Rough figures, taken from calculations and perturbed at random

wurtzite AlN (P63mc), B_Al-Zr_Al pair by approximate HSE06 => thermodynamic charge transition level (+2/+1) from the valence band 0.03 eV
monoclinic Ga2O3, substitutional Li on the Ga site directly beside the Be-on-Ga substitution by approximate HSE06 (remark: the host may rearrange around Be_Ga–Li_Ga(+2); the host may rearrange around Be_Ga–Li_Ga(+1)) => ε(+2/+1) above the valence band maximum 0.29 eV
HfZrO4 (Pc), Ti-on-Hf substitution next to F on the O sublattice, an ordered alloy by approximate HSE06 => transition level for 0/-1 relative to the VBM 4.55 eV
alpha-quartz SiO2 (P3221), C on O's site next to interstitial K by approximate HSE06 (remark: C_O–K_i(+2) may not be converged) => transition level for +2/+1 relative to the VBM 1.71 eV
wurtzite GaN, Fe_Ga-Si_Ga complex by approximate HSE06 => +1/0 charge-state transition energy above the VBM 1.4 eV
zircon, ZrSiO4, Al on Si's site next to N on O's site by approximate HSE06 (remark: Al_Si–N_O(+6) has rearranged away from the named sites; Al_Si–N_O(+6) may not be converged; Al_Si–N_O(+4) has rearranged away from the named sites) => transition level above valence band (+6/+4) 0.92 eV
rhombohedral LaAlO3 (R-3c), interstitial H paired with the La vacancy at nearest-neighbour distance by approximate HSE06 (remark: v_La–H_i(-4) is lower with its parts further apart; at or just beyond a band edge in HSE06) => ε(-2/-4) above the valence band maximum 5.57 eV
rutile SnO2 (P42/mnm), Ga_Sn-Ta_Sn pair by approximate HSE06 => energy of the +1/0 transition above the valence band top 0.41 eV
rock-salt MgO, Na at a Mg site beside B replacing a Mg atom by approximate HSE06 => transition level for 0/-1 relative to the VBM 6.41 eV
bulk hexagonal BN, O occupying one N site immediately neighbouring the N vacancy by approximate HSE06 (remark: O_N–v_N(+1) has rearranged away from the named sites; O_N–v_N can rearrange into a lower defect) => E(+2/+1) − E_VBM 1.25 eV
monoclinic ZrO2, nearest-neighbor pair of a Si atom occupying a Zr site and C in place of one O atom by approximate HSE06 => thermodynamic charge transition level (+2/-2) from the valence band 3.13 eV
monoclinic HfO2, Al_Hf-Cu_i pair by approximate HSE06 => ε(+3/+2) − E_V -0.31 eV